Compound & Space group & Theory & Remark & Highest-frequency Γ mode without LO–TO splitting [1/cm] \\
\hline
rhombohedral barium selenite & R3c, no. 161 & ML-DFT (r2SCAN) & without LO-TO splitting & 790 \\
monoclinic Zn8WTe7O32 & C2, no. 5 & ML-DFT (r2SCAN) & without LO-TO splitting & 817 \\
orthorhombic PtP2O6 & Pmna, no. 53 & ML-DFT (r2SCAN) & without LO-TO splitting & 1248 \\
orthorhombic Mg2BAlO5 & Ima2, no. 46 & ML-DFT (r2SCAN) & without LO-TO splitting & 1176 \\
tetragonal YBiO4 & P4/nbm, no. 125 & ML-r2SCANh & without LO-TO splitting & 666 \\
cubic K2LiRhH6 & Fm-3m, no. 225 & ML-DFT (r2SCAN) & without LO-TO splitting & 1864 \\
tetragonal Tl2CuF4 & I4/mmm, no. 139 & ML-r2SCAN+U & without LO-TO splitting & 422 \\
LaRh(BO3)2 & R-3 & ML-r2SCANh & without LO-TO splitting & 1267 \\
orthorhombic In2HfTeO8 & Cmmm, no. 65 & ML-DFT (r2SCAN) & without LO-TO splitting & 778 \\
tetragonal Fr6CaMgNi4H16 & P4, no. 75 & ML-DFT (r2SCAN) & without LO-TO splitting & 1775 \\
AgAuS4 & P2/c & ML-DFT (r2SCAN) & without LO-TO splitting & 473 \\
trigonal Sr3Al3TaSi2O14 & P321, no. 150 & ML-hybrid DFT (HSE06) & without LO-TO splitting & 1033 \\